ML estimates for known or invented materials (not calculations)

According to ML-r²SCAN, BaInSi (space group Amm2) has a predicted energy band gap of 0.00 eV. At the ML-r²SCAN level, Mn2Ni2Ir6Rh4O (space group Pmmn) shows a predicted energy band gap of 0.00 eV. At the ML-r²SCAN level, Al2CN (space group P-3m1) shows a predicted energy band gap of 0.00 eV. According to ML-r²SCAN, Ta3Zn6SbP6O30 (space group C2/c) has a predicted energy band gap of 3.18 eV. According to ML-r2SCAN+rVV10, RbK2BAs2 (space group C2/c) has a predicted energy band gap of 1.78 eV. According to ML-r²SCAN, Ru3As (space group P42/n) has a predicted energy band gap of 0.00 eV. At the ML-r2SCAN+rVV10 level, Na3NbSe4 (space group P-43m) shows a predicted energy band gap of 2.54 eV. According to ML-TASK, CuVSe2 (space group I-42d) has a predicted energy band gap of 0.19 eV.